Machine-learning estimates, not calculations

We ran estimated r2SCAN+rVV10 on Pt(100) (Fm-3m)/ZrIr3(110) (Pm-3m) and found that its work of separation W_sep is 5.22 J m-2.

When Pt(111) (Fm-3m)/NbTe4(111) (P4/mcc) is calculated with estimated r2SCAN+rVV10, the work of separation W_sep is 2.08 J m-2.

We ran estimated r2SCAN+rVV10 on CdSiAs2(110) (I-42d)/KErTe2(10-14) (R-3m) and found that its work of separation W_sep is 0.4 J m-2.

When Ca(111) (Fm-3m)/La2O3(0001) (P-3m1) is calculated with estimated r2SCAN+rVV10 (remark: this method failed a lab check: work of separation), the work of separation W_sep is 1.36 J m-2.